Machine-learning estimates.

ML-hybrid DFT (HSE06) predicts that MgTiO3 in P-1 has a predicted energy band gap of 5.56 eV.
ML-r²SCAN+rVV10 with HSE06 band edges predicts that monolayer PtTe2 on Pd(100) (remark: this method failed a lab check) has an electron Schottky barrier of 1.01 eV.
ML-r²SCAN+rVV10 predicts that RbTlIn$_2$Br$_8$ in P$\bar{3}$, #147 has a predicted energy band gap of 3.29 eV.
ML-RPBE gives Al$_3$CrO$_6$ (21$\bar{3}$4) in R$\bar{3}$, #148 a RPBE-calculated hydrogen adsorption energy ΔE_H* of -0.16 eV.
ML-hybrid DFT (HSE06) predicts that KCrV$_2$O$_7$ (1 0 0) in P2/c, #13 (from the bulk band edges) has an IP of 5.18 eV.
ML-DFT (r2SCAN) predicts that KTeO$_3$ (1 0 0) in Pm$\bar{3}$m, #221 has an E$_{ad}$ of F using r²SCAN of 0.28 eV.
ML-DFT (r2SCAN) gives Br in Pt at 750 K a Gibbs energy of GB segregation of -0.95 eV.
ML-DFT (r2SCAN) gives the (10-10) surface of MoGa3 in P63/mmc a specific surface energy of 1.16 J/m².